| Compound | Space group | System | Functional | Remark | Result |
|---|---|---|---|---|---|
| UOCl4 | R3m | - | ML-DFT-r2SCAN | - | hole mass 5.6 m_e |
| MgZnSeS | R3m | vanadium dopant on a Zn site, at the chemical potential limit most favorable to the defect | ML-r²SCAN with HSE06 band edges | further charges may be stable | formation energy with Fermi level in mid gap 1.07 eV |
| Rb₂CaTa₂O₇ | I4/mmm | - | ML-DFT-r2SCAN | - | hole mass 3.8 m_e |
| amorphous Al46La24Y19B11 oxynitride with 12% N | - | - | ML-r²SCAN+rVV10 | a learned potential made the glass | density 4.44 g/cm³ |
| La₂AgRh₃ (022̄1) | R3̄m | - | an ML model of the study of adsorption in HSE06+D4 (starting from r²SCAN's structures) | - | adsorption energy of Cl by HSE06+D4 -2.73 eV |
| SiNH glass (atomic ratio Si:N:H = 53:8:39, mass density 2.091 g cm⁻³) | - | - | ML-r²SCAN+rVV10 | a learned potential made the glass | Young's modulus 76 GPa |
| Ca₃Al₂InP₃Se₃ | R3̄m | - | ML-r²SCAN and r²SCAN+rVV10 | - | static dielectric constant 13.0 |
| Ag2BeGeTe4 | I-4 | - | ML-r²SCAN+rVV10 | - | bulk modulus 50.3 GPa |